crystal & method & remark & result \\
\hline
junction between Al₀.₆₈₇₅Ga₀.₃₁₂₅P and Al₀.₇₅Ga₀.₂₅As₀.₀₆₂₅P₀.₉₃₇₅ grown on GaAs(001) & ML-HSE06 + SOC & this method failed a lab check & valence band offset of Al₀.₆₈₇₅Ga₀.₃₁₂₅P with respect to Al₀.₇₅Ga₀.₂₅As₀.₀₆₂₅P₀.₉₃₇₅ 0.01 eV \\
junction between In₀.₁₈₇₅Al₀.₈₁₂₅Sb and AlAs₀.₃₁₂₅Sb₀.₆₈₇₅ grown on GaSb(110) & ML-HSE06 + SOC & this method failed a lab check & valence band offset of In₀.₁₈₇₅Al₀.₈₁₂₅Sb with respect to AlAs₀.₃₁₂₅Sb₀.₆₈₇₅ 0.30 eV \\
junction between Ge₀.₈₇₅Sn₀.₁₂₅ and Si₀.₅₉₃₇₅Sn₀.₄₀₆₂₅ grown on Si₀.₅Ge₀.₅(110) & ML-HSE06 + SOC & this method failed a lab check & valence band offset of Ge₀.₈₇₅Sn₀.₁₂₅ with respect to Si₀.₅₉₃₇₅Sn₀.₄₀₆₂₅ 0.39 eV \\
Ge/Al0.0625Ga0.9375P0.6875Sb0.3125 on Ge(001) & ML-HSE06 + SOC & this method failed a lab check & valence band offset of Ge with respect to Al₀.₀₆₂₅Ga₀.₉₃₇₅P₀.₆₈₇₅Sb₀.₃₁₂₅ 0.40 eV \\
In0.5Ga0.5As/AlAs on InAs0.125P0.875(110) & ML-HSE06 + SOC & this method failed a lab check & valence band offset of In₀.₅Ga₀.₅As with respect to AlAs 0.40 eV \\
junction between In₀.₅Ga₀.₅Sb and GaAs grown on In₀.₁₂₅Al₀.₈₇₅As(001) & ML-HSE06 + SOC & this method failed a lab check & valence band offset of In₀.₅Ga₀.₅Sb with respect to GaAs 1.19 eV \\
junction between InP₀.₈₇₅Sb₀.₁₂₅ and In₀.₈₁₂₅Ga₀.₁₈₇₅P grown on GaAs(001) & ML-HSE06 + SOC & this method failed a lab check & valence band offset of InP₀.₈₇₅Sb₀.₁₂₅ with respect to In₀.₈₁₂₅Ga₀.₁₈₇₅P 0.50 eV \\
junction between GaAs₀.₀₆₂₅Sb₀.₉₃₇₅ and Al₀.₃₁₂₅Ga₀.₆₈₇₅As₀.₄₃₇₅Sb₀.₅₆₂₅ grown on GaSb(001) & ML-HSE06 + SOC & this method failed a lab check & valence band offset of GaAs₀.₀₆₂₅Sb₀.₉₃₇₅ with respect to Al₀.₃₁₂₅Ga₀.₆₈₇₅As₀.₄₃₇₅Sb₀.₅₆₂₅ 0.21 eV \\
junction between AlAs₀.₄₃₇₅Sb₀.₅₆₂₅ and Zn₀.₃₁₂₅Cd₀.₃₇₅Mg₀.₃₁₂₅S₀.₆₈₇₅Se₀.₃₁₂₅ grown on In₀.₈₁₂₅Ga₀.₁₈₇₅P(001) & ML-HSE06 + SOC & this method failed a lab check & valence band offset of AlAs₀.₄₃₇₅Sb₀.₅₆₂₅ with respect to Zn₀.₃₁₂₅Cd₀.₃₇₅Mg₀.₃₁₂₅S₀.₆₈₇₅Se₀.₃₁₂₅ 1.75 eV \\
junction between InAs₀.₀₆₂₅P₀.₉₃₇₅ and MgS₀.₆₂₅Se₀.₃₇₅ grown on InP(001) & ML-HSE06 + SOC & this method failed a lab check & valence band offset of InAs₀.₀₆₂₅P₀.₉₃₇₅ with respect to MgS₀.₆₂₅Se₀.₃₇₅ 1.55 eV \\
InP/In0.125Al0.5625Ga0.3125As0.4375Sb0.5625 on InP(001) & ML-HSE06 + SOC & this method failed a lab check & valence band offset of InP with respect to In₀.₁₂₅Al₀.₅₆₂₅Ga₀.₃₁₂₅As₀.₄₃₇₅Sb₀.₅₆₂₅ -0.72 eV \\
junction between Al₀.₈₁₂₅Ga₀.₁₈₇₅P and AlAs₀.₃₇₅Sb₀.₆₂₅ grown on InP(001) & ML-HSE06 + SOC & this method failed a lab check & valence band offset of Al₀.₈₁₂₅Ga₀.₁₈₇₅P with respect to AlAs₀.₃₇₅Sb₀.₆₂₅ -0.66 eV \\
junction between Hg₀.₃₁₂₅Zn₀.₄₃₇₅Cd₀.₂₅Se₀.₆₂₅Te₀.₃₇₅ and In₀.₁₈₇₅Al₀.₈₁₂₅Sb grown on In₀.₂₅Al₀.₇₅Sb(110) & ML-HSE06 + SOC & this method failed a lab check & valence band offset of Hg₀.₃₁₂₅Zn₀.₄₃₇₅Cd₀.₂₅Se₀.₆₂₅Te₀.₃₇₅ with respect to In₀.₁₈₇₅Al₀.₈₁₂₅Sb -0.48 eV \\
junction between GaP and GaAs grown on Al₀.₂₅Ga₀.₇₅As(001) & ML-HSE06 + SOC & this method failed a lab check & valence band offset of GaP with respect to GaAs -0.28 eV \\
junction between InAs₀.₉₃₇₅P₀.₀₆₂₅ and Zn₀.₅Mg₀.₅Te grown on InP(001) & ML-HSE06 + SOC & this method failed a lab check & valence band offset of InAs₀.₉₃₇₅P₀.₀₆₂₅ with respect to Zn₀.₅Mg₀.₅Te 0.28 eV \\
junction between Al₀.₃₁₂₅Ga₀.₆₈₇₅As and Zn₀.₂₅Cd₀.₁₈₇₅Mg₀.₅₆₂₅S grown on Zn₀.₃₁₂₅Cd₀.₆₈₇₅Se(110) & ML-HSE06 + SOC & this method failed a lab check & valence band offset of Al₀.₃₁₂₅Ga₀.₆₈₇₅As with respect to Zn₀.₂₅Cd₀.₁₈₇₅Mg₀.₅₆₂₅S 1.78 eV \\
junction between InAs and Zn₀.₃₇₅Cd₀.₆₂₅Se grown on InP(001) & ML-HSE06 + SOC & this method failed a lab check & valence band offset of InAs with respect to Zn₀.₃₇₅Cd₀.₆₂₅Se 0.94 eV \\
junction between GaAs₀.₈₇₅Sb₀.₁₂₅ and Hg₀.₁₂₅Zn₀.₈₇₅Se₀.₃₁₂₅Te₀.₆₈₇₅ grown on InP(001) & ML-HSE06 + SOC & this method failed a lab check & valence band offset of GaAs₀.₈₇₅Sb₀.₁₂₅ with respect to Hg₀.₁₂₅Zn₀.₈₇₅Se₀.₃₁₂₅Te₀.₆₈₇₅ 0.29 eV \\
junction between InAs₀.₃₁₂₅P₀.₆₈₇₅ and In₀.₆₈₇₅Ga₀.₃₁₂₅As₀.₅P₀.₅ grown on InP(001) & ML-HSE06 + SOC & this method failed a lab check & valence band offset of InAs₀.₃₁₂₅P₀.₆₈₇₅ with respect to In₀.₆₈₇₅Ga₀.₃₁₂₅As₀.₅P₀.₅ -0.06 eV \\
junction between Si₀.₉₆₈₇₅Sn₀.₀₃₁₂₅ and Si₀.₅₃₁₂₅Ge₀.₄₆₈₇₅ grown on Si(001) & ML-HSE06 + SOC & this method failed a lab check & valence band offset of Si₀.₉₆₈₇₅Sn₀.₀₃₁₂₅ with respect to Si₀.₅₃₁₂₅Ge₀.₄₆₈₇₅ -0.35 eV \\
junction between Al₀.₈₁₂₅Ga₀.₁₈₇₅As and GaAs₀.₆₂₅P₀.₃₇₅ grown on GaAs(001) & ML-HSE06 + SOC & this method failed a lab check & valence band offset of Al₀.₈₁₂₅Ga₀.₁₈₇₅As with respect to GaAs₀.₆₂₅P₀.₃₇₅ -0.37 eV \\
junction between ZnTe and Hg₀.₂₅Zn₀.₇₅S₀.₀₆₂₅Se₀.₀₆₂₅Te₀.₈₇₅ grown on In₀.₂₅Ga₀.₇₅As(001) & ML-HSE06 + SOC & this method failed a lab check & valence band offset of ZnTe with respect to Hg₀.₂₅Zn₀.₇₅S₀.₀₆₂₅Se₀.₀₆₂₅Te₀.₈₇₅ -0.07 eV \\
junction between In₀.₈₇₅Ga₀.₁₂₅As and In₀.₃₇₅Al₀.₆₂₅As₀.₅₆₂₅P₀.₄₃₇₅ grown on In₀.₂₅Al₀.₇₅As₀.₅Sb₀.₅(001) & ML-HSE06 + SOC & this method failed a lab check & valence band offset of In₀.₈₇₅Ga₀.₁₂₅As with respect to In₀.₃₇₅Al₀.₆₂₅As₀.₅₆₂₅P₀.₄₃₇₅ 0.28 eV \\
junction between ZnO and Al₀.₁₂₅Ga₀.₈₇₅N grown on ZnO(0001) & ML-HSE06 + SOC & this method failed a lab check & valence band offset of ZnO with respect to Al₀.₁₂₅Ga₀.₈₇₅N 0.10 eV \\
junction between GaSb and In₀.₈₁₂₅Al₀.₁₈₇₅As grown on In₀.₇₅Al₀.₂₅As(001) & ML-HSE06 + SOC & this method failed a lab check & valence band offset of GaSb with respect to In₀.₈₁₂₅Al₀.₁₈₇₅As 0.81 eV \\
junction between In₀.₈₇₅Ga₀.₁₂₅As and In₀.₀₆₂₅Al₀.₉₃₇₅As grown on GaAs(110) & ML-HSE06 + SOC & this method failed a lab check & valence band offset of In₀.₈₇₅Ga₀.₁₂₅As with respect to In₀.₀₆₂₅Al₀.₉₃₇₅As 0.83 eV \\
junction between Hg₀.₁₂₅Cd₀.₈₇₅S₀.₅₆₂₅Te₀.₄₃₇₅ and InP₀.₅₆₂₅Sb₀.₄₃₇₅ grown on GaSb(001) & ML-HSE06 + SOC & this method failed a lab check & valence band offset of Hg₀.₁₂₅Cd₀.₈₇₅S₀.₅₆₂₅Te₀.₄₃₇₅ with respect to InP₀.₅₆₂₅Sb₀.₄₃₇₅ -0.61 eV \\
junction between InAs₀.₉₃₇₅P₀.₀₆₂₅ and Cd₀.₄₃₇₅Mg₀.₅₆₂₅Se grown on GaSb(001) & ML-HSE06 + SOC & this method failed a lab check & valence band offset of InAs₀.₉₃₇₅P₀.₀₆₂₅ with respect to Cd₀.₄₃₇₅Mg₀.₅₆₂₅Se 1.21 eV \\
In0.4375Al0.5Ga0.0625P/Al0.5Ga0.5As0.375Sb0.625 on InP(001) & ML-HSE06 + SOC & this method failed a lab check & valence band offset of In₀.₄₃₇₅Al₀.₅Ga₀.₀₆₂₅P with respect to Al₀.₅Ga₀.₅As₀.₃₇₅Sb₀.₆₂₅ -0.86 eV \\
junction between Hg₀.₁₂₅Zn₀.₅₆₂₅Cd₀.₃₁₂₅Se₀.₄₃₇₅Te₀.₅₆₂₅ and CdS₀.₈₁₂₅Se₀.₁₈₇₅ grown on InAs₀.₄₃₇₅P₀.₅₆₂₅(110) & ML-HSE06 + SOC & this method failed a lab check & valence band offset of Hg₀.₁₂₅Zn₀.₅₆₂₅Cd₀.₃₁₂₅Se₀.₄₃₇₅Te₀.₅₆₂₅ with respect to CdS₀.₈₁₂₅Se₀.₁₈₇₅ 1.07 eV \\
junction between GaAs₀.₁₂₅Sb₀.₈₇₅ and AlAs₀.₆₈₇₅Sb₀.₃₁₂₅ grown on GaAs(001) & ML-HSE06 + SOC & this method failed a lab check & valence band offset of GaAs₀.₁₂₅Sb₀.₈₇₅ with respect to AlAs₀.₆₈₇₅Sb₀.₃₁₂₅ 1.04 eV \\
In0.1875Ga0.8125As0.6875Sb0.3125/GaAs0.25Sb0.75 on InP(001) & ML-HSE06 + SOC & this method failed a lab check & valence band offset of In₀.₁₈₇₅Ga₀.₈₁₂₅As₀.₆₈₇₅Sb₀.₃₁₂₅ with respect to GaAs₀.₂₅Sb₀.₇₅ -0.32 eV \\